Q: What does ML-r2SCAN give for Pd in Al at 900 K?
A: The free energy change per solute atom on segregation from the bulk to grain boundaries is -0.36 eV.

Task: estimate the ML-r2SCAN result for antimony in copper at 800 K.
Answer: free energy change per solute atom on segregation from the bulk to grain boundaries -0.71 eV